formula & symmetry & method & remark & result \\
\hline
LaOI (2L) & - & ML-r2SCAN+rVV10 & this method failed a lab check & interfacial work of separation 0.257 J m⁻² \\
NiCu6Zn5 & P-6m2 & ML-PBEsol & - & formation energy per atom -0.11 eV/atom \\